Estimated by a model fitted to DFT

Formula & Theory & Remark & Work of separation [J/m²] \\
\hline
V$_{8}$N(110)/Sr$_{2}$NBr(10$\bar{1}$4) & ML-predicted r2SCAN+rVV10 & this method failed a lab check: work of separation & 1.75 \\
FeNi$_{3}$(110)/Ge$_{4}$As$_{2}$Te$_{7}$(0001) & ML-predicted r2SCAN+rVV10 & this method failed a lab check: work of separation & 1.92 \\
Ru(0001)/Si$_{2}$N$_{2}$O(110) & ML-predicted r2SCAN+rVV10 & this method failed a lab check: work of separation & 2.38 \\
TiSe$_{2}$(0001)/IrO$_{2}$(100) & ML-predicted r2SCAN+rVV10 & - & 0.47 \\
BeAl$_{2}$O$_{4}$(100)/KAgO(110) & ML-predicted r2SCAN+rVV10 & - & 1.44 \\
K$_{2}$PtS$_{2}$(011)/CaZrO$_{3}$(010) & ML-predicted r2SCAN+rVV10 & - & 0.51 \\
Ag(100)/tetragonal MoO$_{2}$(100) & ML-predicted r2SCAN+rVV10 & - & 0.89 \\
β-Co(100)/Bi$_{2}$Ir$_{2}$O$_{7}$(100) & ML-predicted r2SCAN+rVV10 & - & 2 \\